Properties predicted by machine learning for possibly hypothetical materials (not calculations)

At the ML-HSE06 level, substitutional silicon on the aluminum site in ordered In$_{0.5}$Al$_{0.5}$P (P-4m2, tetragonal) (remark: further charges may be stable) shows a transition level ε(+1/0) measured from the VBM of 2.23 eV.
According to ML-HSE06, a missing oxygen atom in Hf$_2$B$_2$O$_7$ (P4$_1$2$_1$2, tetragonal) (remark: further charges may be stable) has a transition level ε(+1/0) measured from the VBM of 4.24 eV.
According to ML-r2SCAN+rVV10 with HSE06 band edges, a missing oxygen atom in SrAc$_2$MoO$_6$ (P2$_1$/c, monoclinic) (remark: further charges may be stable) has a transition level ε(+1/0) measured from the VBM of 1.59 eV.
According to ML-HSE06, substitutional arsenic on the gallium site in ordered Ga$_{0.5}$Al$_{0.5}$Sb (R3m, rhombohedral) (remark: further charges may be stable) has a transition level ε(+1/0) measured from the VBM of 0.63 eV.
According to ML-r2SCAN with HSE06 band edges, substitutional chlorine on the oxygen site in CuW$_2$O$_7$ (P2$_1$, monoclinic) (remark: further charges may be stable) has a transition level ε(+1/0) measured from the VBM of 2.58 eV.
At the ML-HSE06 level, a missing mercury atom in Hg$_2$SiO$_4$ (Fddd, orthorhombic) (remark: further charges may be stable) shows a transition level ε(+1/0) measured from the VBM of 0.72 eV.
At the ML-r2SCAN with HSE06 band edges level, an yttrium antisite on the gallium site in Ba$_6$Y$_2$Ga$_4$O$_{15}$ (C2, monoclinic) (remark: further charges may be stable) shows a transition level ε(+1/0) measured from the VBM of 0.96 eV.
At the ML-r2SCAN+rVV10 with HSE06 band edges level, P on Be's site in Be3Sb2P4 (P21) (remark: further charges may be stable) shows a transition level ε(+1/0) measured from the VBM of 0.73 eV.